crystal & symmetry & functional & isotope-pure κph at T = 300 K, averaged over directions (BTE, r2SCAN) [W/m-K] \\
\hline
Be3AlN3 & P63/mmc & ML-DFT (r2SCAN) & 33 \\